In24Sn5 in I4/m, (110) surface; ML-r2SCAN; surface energy 0.33 J/m2
BaLu2O4 in #62, Zr_Lu defect; ML-r²SCAN with HSE06 band edges (remark: further charges may be stable); transition level above valence band (+1/0) 4.54 eV
La2PdTe3 in #62, Te diffusing interstitially, path: the easiest; ML-HSE06 on a learned potential's paths; migration barrier 0.37 eV
scandium (0001)/zirconia (210) (polar orthorhombic hafnia type); ML-r²SCAN+rVV10 with HSE06 band edges; electron barrier 0.89 eV
film of cubic xenon (110) on monoclinic vanadium pentoxide (001); ML-r²SCAN+rVV10 (remark: this method failed a lab check); work of separation 0.12 J/m²
Zr3(BaO4)4(O2)2 in R3m, (11-20) surface, from the bulk band edges; ML-HSE06; ionization potential 5.33 eV
lanthanum gallate–PbHf0.25Ge0.75O3 heterointerface, (001) orientation, at the in-plane lattice constant of SrTiO3; an ML model of a dielectric-dependent hybrid with spin–orbit coupling (remark: this method failed a lab check); electron barrier from the first layer into the second -1.77 eV
Te87As13 glass; an ML model of a learned potential; density 5.77 g/cm³